These notes report only estimates from a machine-learned model of what the named methods would give, not calculations or measurements. Some random noise has been added.

With the surrogate HSE06 functional, the vacancy-dopant cluster binding energy (amount by which the neutral cluster lies below all its isolated neutral parts) for a monovacancy with four C substituted in its first shell in silicon works out to 1.99 eV.
The surrogate HSE06 functional places the neutral complex binding energy for Sc substituting for Ge directly beside the Pt_i defect in SiGe, ordered as zinc blende (the real alloy is random) at about 3.12 eV.
In the surrogate HSE06 description of Zr on the Ge sublattice immediately neighbouring one Br atom in place of a host Ge atom in germanium, the neutral complex binding energy is 2.45 eV.
For the binding energy (separated minus paired, all defects neutral) of the Pt_Ge substitutional defect in the first coordination shell of the Ta_Ge substitutional defect in SiGe, ordered as zinc blende (the real alloy is random), surrogate HSE06 yields 1.9 eV.
[surrogate HSE06] The association energy (energy released on pairing, with all species neutral) for Re on the Ge sublattice and one N atom in an interstitial position on neighbouring sites in SiGe, ordered as zinc blende (the real alloy is random) is 2.4 eV.
The surrogate HSE06 prediction for the stepwise interstitial binding energy of the complex formed when interstitial Ti joins the GaV cluster in germanium (remark: all defects neutral) is 2.9 eV.
With exchange and correlation described by surrogate HSE06, the binding energy (separated minus paired, all defects neutral) for Zr on the Ge sublattice in the first coordination shell of one O atom in place of a host Ge atom in SiGe, ordered as zinc blende (the real alloy is random) is 1.5 eV.
As for a defect pair in SiGe (F-43m) with interstitial Pt next to a single O interstitial, the neutral-pair binding energy with surrogate HSE06 comes out at about 0.9 eV.
Result for interstitial Al in the first coordination shell of the Cd-on-Si substitution in SiGe, surrogate HSE06 level, binding energy (energy released when two neutral defects form a neutral pair): about 1.9 eV.
The surrogate HSE06 prediction for the defect-pair binding energy (all species neutral, positive for attraction) of the Co interstitial next to Y substituting for Ge in germanium is 2.0 eV.
The value we adopt for the surrogate HSE06 complex binding energy (sum of the two neutral formation energies minus that of the neutral pair) of the nearest-neighbour configuration of an interstitial Ag atom and Co occupying one Ge site in germanium is 1.7 eV.
The surrogate HSE06 result for the pair stabilization energy (energy saved by combining two neutral defects into a neutral complex) of Sn substituting for Ge directly beside Ga on the Ge sublattice in SiGe, ordered as zinc blende (the real alloy is random) is 0.20 eV.
The short answer is that the surrogate HSE06 pair binding energy (energy of the isolated neutral defects minus that of the neutral pair) for Mo at an interstitial site next to one F atom in an interstitial position in Ge is about 1.3 eV.
